Machine-learning estimates, not calculations

With surrogate r2SCAN+rVV10, we obtain for Pa-3 RuS2(100) on Fm-3m Cs2TeBr6(100) a work of separation of 0.31 J/m².
With surrogate r2SCAN+rVV10, we obtain for face-centered cubic Pd(111) on a hexagonal CdSe(0001)A substrate (remark: this method failed a lab check: work of separation) a work of separation of 1.73 J/m².